Approximate values from a learned model for materials that may not exist.

formula  space group  method  product of electrical resistivity ρ and carrier mean free path λ [×10⁻¹⁶ Ω m²]
CaScGaGe  I4/m  ML-DFT (r2SCAN)  25.3
KMnCo2SiGeRh2  C2  ML-DFT (r2SCAN)  29.5
La6CuPt2  P-62m  ML-DFT (r2SCAN)  23.1
Y6CuSb2  P-62m  ML-r2SCAN+rVV10  32.8
Ca4GaSi3  Pmm2  ML-DFT (r2SCAN)  42.2
ordered Hf1.5Ti0.5Po  Pmma  ML-DFT (r2SCAN)  31.8
Bi12Co6Pd  Im-3  ML-DFT (r2SCAN)  32.7
Zr6FeZn5  Immm  ML-DFT (r2SCAN)  28.4
Y3Ni7Ga4  C2/m  ML-DFT (r2SCAN)  18.6
La3Ni4Cr7  C2/m  ML-DFT (r2SCAN)  32.8
Ba6Mg5Ir5Pd2Au2  I-4m2  ML-DFT (r2SCAN)  33.2
Sc2As  Pnma  ML-DFT (r2SCAN)  29.5
Pr3FN  Pm-3m  ML-r2SCAN+rVV10  13.0
Sr15Ga6GeP2  Pm  ML-DFT (r2SCAN)  116
In2RuO6  P321  ML-DFT (r2SCAN)  90
Sc4IrAu3  Pmmm  ML-DFT (r2SCAN)  10.3